In place of calculations or measurements, all entries below give a machine-learned model's estimate of what the named method would yield. Some random noise has been added.

For Al on a host lattice site at the Ge(110) face beneath a layer of YSi (remark: an idealized interface), the interface segregation energy expected from ML-predicted r²SCAN is -0.74 eV.
In the case of Al substituting for Si where Sc₂Pt meets Si(110) (remark: an idealized interface), the interface segregation energy (lowest-energy interface site minus semiconductor bulk site) from ML-predicted r²SCAN is -1.2 eV.
Note on an extra W atom between lattice sites sitting between the Ti film and the Si(001) surface (remark: an idealized interface): best-site segregation energy (interface minus semiconductor interior) with ML-predicted r²SCAN is -3.7 eV.
The entry for substitutional Se at the interface that SiGe(110) forms with Mg (remark: an idealized interface) records the ML-predicted r²SCAN bulk-to-interface segregation energy as -1.9 eV.
Our ML-predicted r²SCAN estimate of the dopant segregation energy for the Al interstitial sitting between the Y₃Si₅ (AlB2 type with ordered vacancies) film and the Ge(001) surface (remark: an idealized interface) is about -2.9 eV.
